{"compound": "NaKBeF4", "space_group": "P21/m", "method": "ML-r2SCAN", "minimum lattice contribution to the thermal conductivity [W/m-K]": 1.0}
{"compound": "PtTi4S8", "space_group": "C2/m", "method": "ML-r2SCAN", "remark": "probably metallic, and in good metals electrons carry most of the heat", "minimum lattice contribution to the thermal conductivity [W/m-K]": 0.9}
{"compound": "NbV4CrS11", "space_group": "P4mm", "method": "ML-r2SCAN", "remark": "probably metallic, and in good metals electrons carry most of the heat", "minimum lattice contribution to the thermal conductivity [W/m-K]": 0.9}
{"compound": "Bi25CoO39", "space_group": "P1", "method": "ML-r2SCAN", "minimum lattice contribution to the thermal conductivity [W/m-K]": 0.58}